Surrogate-model predictions

ML-estimated HSE06 hybrid DFT predicts that the complex formed by a Hf monovacancy and vanadium in an interstitial position in monoclinic HfO2 (P2_1/c, no. 14) (remark: shallow levels aren't counted) has a (-3/-4) transition level below the conduction band of 0.24 eV.